# Values estimated by a neural network for materials that may not exist (not calculations)

* orthorhombic RuB2: ML-DFT (r2SCAN) room-temperature resistivity 27 μΩ cm
* trigonal Ag2MgTe2(11-20) (space group No. 164): ML-r2SCAN+rVV10 surface energy 0.5 J/m^2
* tetragonal Ag2GaAlSe4 (space group No. 82), substitutional nitrogen on the selenium site, in the growth that favours it most: ML-r2SCAN+rVV10 with HSE06 band edges (remark: further charges may be stable) formation energy for E_F in the middle of the band gap 2.5 eV
* amorphous Ga91Sc9 oxynitride with 19% N: ML-hybrid DFT (HSE06) (remark: a learned potential made the glass) estimated energy gap including band tails 3.5 eV